Compound	Symmetry	System	Theory	Result
Cs2TlGaI4	#10	-	ML-r2SCAN+rVV10	hole mass 1.90 m_e
Se17H12O5	#4	-	ML-r2SCAN+rVV10	hole mass 4.7 m_e
K2Rb14HfZr7H48	#40	-	ML-DFT-r2SCAN	hole mass 5.8 m_e
Tl3SbS3	#160	-	ML-r2SCAN+rVV10	hole mass 0.89 m_e
Cs2TiTe2S	C2/m	-	ML-r2SCAN+rVV10	hole mass 1.76 m_e
NaAuI4	#187	-	ML-r2SCAN+rVV10	hole mass 1.32 m_e
RbAu(SO4)2	C2/m	-	ML-DFT-r2SCAN	hole mass 4.4 m_e
LuScAl3Ga3N8	#15	carriers: holes	ML-HSE06 with spin-orbit coupling where it matters, averaged at 300 K, over all directions	mean hole mass in HSE06 1.36 mₑ
Al3GaSi2Te4Se	P3m1	-	ML-DFT-r2SCAN	hole mass 0.52 m_e
Sr2CdWO6	#225	-	ML-DFT-r2SCAN	hole mass 1.50 m_e
strontium magnesium niobate (Sr3MgNb2O9)	#164	-	ML-DFT-r2SCAN	hole mass 1.95 m_e
Ba24Tc8O43	#1	-	ML-DFT-r2SCAN	hole mass 19.3 m_e
NaLiCeS3	P21/m	-	ML-r2SCAN+rVV10	hole mass 3.07 m_e
tribarium tungstate (Ba3WO6)	#148	-	an ML model of a calculation of effective masses (r2SCAN on HSE06's structure, without spin-orbit coupling)	mean hole mass 6.3 mₑ
CaZnGa2GeTe4Se2	#26	-	ML-r2SCAN+rVV10	hole mass 0.67 m_e
Na2Ge2Rh2SeS7	#147	-	ML-DFT-r2SCAN	hole mass 2.12 m_e
HgIn2O4	#227	-	ML-DFT-r2SCAN	hole mass 2.70 m_e
Ba6RhSb2Br3	#12	-	ML-r2SCAN+rVV10	hole mass 4.8 m_e
Na4ZnS4	Pbcm	-	ML-DFT-r2SCAN	hole mass 1.93 m_e
scandium tantalate (ScTaO4)	#14	-	ML-DFT-r2SCAN	hole mass 2.22 m_e
Si3PtS8	#123	-	ML-r2SCAN+rVV10	hole mass 1.23 m_e
Gd2O2(SeO4)	#68	-	ML-DFT-r2SCAN	hole mass 2.43 m_e
Cd(NO3)(OF)·F2O	#61	-	ML-r2SCAN+rVV10	hole mass 14.0 m_e
CaLaTiWO6	#7	-	ML-r2SCAN+U	hole mass 3.9 m_e